Surrogate-model predictions for real and hypothetical materials (not simulated directly)

| crystal | space group | theory | remark | predicted band gap [eV] |
|---|---|---|---|---|
| Na2AgTaTe4 | Fddd | ML-hybrid DFT (HSE06) | - | 1.81 |
| cubic La9Er2Si4Br11 | I4_132 | ML-hybrid DFT (HSE06) | 4f levels left out | 0.00 |
| orthorhombic MgBe2BS4 | Pmn2_1 | ML-GW (G0W0 from r2SCAN) | - | 3.39 |
| I32H30Ag2N4O8 | P-1 | ML-hybrid DFT (HSE06) | - | 1.47 |
| MgGe6N8 | Imm2 | an ML model of an optimally tuned hybrid with spin-orbit coupling | - | 4.16 |
| cubic Na2Pb2O3 | I2_13 | ML-hybrid DFT (HSE06) | - | 2.10 |
| monoclinic Ba2CuGaS4 | P2_1/m | ML-hybrid DFT (HSE06) | - | 2.39 |
| monoclinic C2H5AgN2O5 | P2_1 | ML-hybrid DFT (HSE06) | - | 4.28 |
| Mg2PN3 | Cmc21 | an ML model of an optimally tuned hybrid | - | 6.03 |
| rhombohedral C3P3F3 | R-3 | ML-DD-RSH-CAM | - | 6.28 |
| Ge2SeS | R3m | ML-hybrid DFT (HSE06) | - | 0.78 |
| tetragonal YInGe2 | P4/mmm | ML-hybrid DFT (HSE06) | - | 0.00 |
| trigonal KSr2SnTlH2(CN2) | P3m1 | ML-hybrid DFT (HSE06) | - | 1.55 |
| KBe2InSe4 | I-4 | ML-hybrid DFT (HSE06) | - | 2.78 |
| monoclinic SrBeGe2Te2Se2 | P2_1/c | ML-hybrid DFT (HSE06) | - | 1.56 |
| orthorhombic K2IrP2 | Immm | ML-hybrid DFT (HSE06) | - | 0.00 |